To the reader: each result here is what a machine-learned model estimates the named functional would give, not a calculation or measurement. Some random noise has been added.

The short answer is that the estimated r2SCAN work of separation (relaxed separated slabs minus the joined interface, per unit area, with the impurity on its preferred side) for an overlayer of Fe(110) on PdCoO₂(01-12) with an amount of P equivalent to 0.20 ML at the buried interface (remark: not checked against measurements) is about 1.89 J/m².
We consider the interface between Na(110) and N-terminated ε-TaN-type TaN(11-21) containing 12.4 atoms/nm² of C (remark: not checked against measurements), for which the estimated r2SCAN relaxed separation energy per unit area is 0.8 J/m².
In the estimated HSE06 description of the complex formed by aluminum at an interstitial site and oxygen at an interstitial site in diamond-cubic Ge, the binding energy (positive if they attract) (between neutral defects) is 1.5 eV.
In this work, the association energy (positive if bound) for neutral pair from neutral constituents for La on Ge's site next to Zn on Ge's site in diamond-cubic Ge (Fd-3m) at the estimated HSE06 level is 1.50 eV.
Method: estimated r2SCAN; property: segregation energy (energy change on moving the dopant from inside the semiconductor to its most stable interface site); structure: S occupying one Si site in the interfacial region of Nb₃Ga/Si(111) (remark: an idealized interface); value: -2.3 eV.
In estimated r2SCAN, the relaxed separation energy per unit area associated with Pb(111) on B-terminated TaB₂(0001) with 4.0 atoms/nm² of S between them (remark: not checked against measurements) is 0.49 J/m².
With exchange and correlation described by estimated HSE06, the pair binding energy for neutral pair from neutral constituents (positive means attraction) for a Ni–H defect pair (Ni_La–H_i) in hexagonal lanthanum sesquioxide is 1.99 eV.
If you need the relaxed separation energy per unit area for the interface between Pb(001) and rock salt-type TaN(110) containing 8.3e14 H atoms per square centimetre (remark: not checked against measurements), estimated r2SCAN gives 0.30 J/m².
The binding energy (positive if they attract) (between neutral defects) for Mo$_{\mathrm{W}}$–Zr$_{\mathrm{i}}$ in 2H-Se$_2$W, according to estimated HSE06, is 0.95 eV.
Density functional theory with estimated r2SCAN puts the interface segregation energy for the Al interstitial at the plane of contact between Ti₃Au and Ge(110) (remark: an idealized interface) at -3.1 eV.
